Ni3Sn2Ir (P4/mmm, No. 123) by ML-DFT-r2SCAN -> unscreened plasma frequency 4.35 eV
YZrPd2 (P4/mmm, No. 123) by ML-DFT-r2SCAN -> unscreened plasma frequency 5.05 eV
Zr5AgIn4 (P4/mmm, No. 123) by ML-DFT-r2SCAN -> unscreened plasma frequency 4.12 eV
Nb5Cr4Ga (P4/mmm) by ML-DFT-r2SCAN -> unscreened plasma frequency 3.91 eV
Ho2MgGa3 (P212121) by ML-DFT-r2SCAN -> unscreened plasma frequency 2.50 eV
La3CoPd2In2Sn (P-1, No. 2) by ML-DFT-r2SCAN -> unscreened plasma frequency 2.13 eV
CaZn11In10Ga4Pd (C2/m, No. 12) by ML-DFT-r2SCAN -> unscreened plasma frequency 5.37 eV
Mg4Sr5In (P4/mmm) by ML-DFT-r2SCAN -> unscreened plasma frequency 4.07 eV
SrSc3Ga8 (R3m, No. 160) by ML-DFT-r2SCAN -> unscreened plasma frequency 3.94 eV
Sr2Li2Bi2N (P4/mmm, No. 123) by ML-DFT-r2SCAN -> unscreened plasma frequency 4.09 eV
Bi3O4 (R-3m, No. 166) by ML-r2SCAN+rVV10 -> unscreened plasma frequency 2.93 eV
Rh2TaSi (I4/mmm, No. 139) by ML-DFT-r2SCAN -> unscreened plasma frequency 4.28 eV